Machine-learning estimates, not calculations

{"compound": "P6_3/mmc BN(0001) covered by Fm-3m TiC(100)", "method": "surrogate r2SCAN+rVV10", "remark": "this method failed a lab check: work of separation", "work of separation [J/m²]": 0.36}
{"compound": "Pnnm PtGe2(110) covered by Pm-3m MgAg(100)", "method": "surrogate r2SCAN+rVV10", "work of separation [J/m²]": 1.83}
{"compound": "P6_3/mmc GaS(0001) covered by P-1 In4Sn3O12(01-1)", "method": "surrogate r2SCAN+rVV10", "work of separation [J/m²]": 0.42}
{"compound": "P63mc InN(0001)A on P-3m1 CaZn2P2(0001)", "method": "surrogate r2SCAN+rVV10", "work of separation [J/m²]": 1.9}